According to ML-r2SCAN, the Mg-Cu-Sn compound Mg3Cu2Sn (Fd-3m) has a formation energy of -0.1 eV per atom. According to ML-r2SCAN+rVV10, the Sr-Zn-Sn compound SrZnSn2 (Cmcm) has a formation energy of -0.4 eV per atom. At the ML-r2SCAN level, the Sr-Ni-Zn compound SrNi5Zn7 (Imm2) shows a formation energy of -0.2 eV per atom. According to ML-r2SCAN, the Cu-Pt-Hf compound CuPt2Hf4 (R-3m) has a formation energy of -0.7 eV per atom. At the ML-optB86b-vdW level, NaLa3S4 (C2/m) shows a formation energy of -2.2 eV per atom. At the ML-r2SCAN+rVV10 level, K3LiHf2Te6 (potassium lithium hafnium telluride) (C2/m) shows a formation energy of -1.2 eV per atom. According to ML-r2SCAN, the Sc-Co-Zn compound Sc4CoZn (F-43m) has a formation energy of -0.2 eV per atom. At the ML-r2SCAN+rVV10 level, FrGdZnSe3 (Cmcm) shows a formation energy of -1.6 eV per atom. At the ML-r2SCAN level, Al2 C2 Cr1 Mo1 Ti1 (P3m1) shows a formation energy of -0.4 eV per atom. According to ML-r2SCAN, Rb2LiPb2O4 (rubidium lithium lead oxide) (I213) has a formation energy of -1.4 eV per atom. According to ML-r2SCAN, CaYMg17 (R3m) has a formation energy of 0.0 eV per atom. According to ML-r2SCAN, Co5AlSi4 (cobalt aluminum silicide) (P21) has a formation energy of -0.4 eV per atom.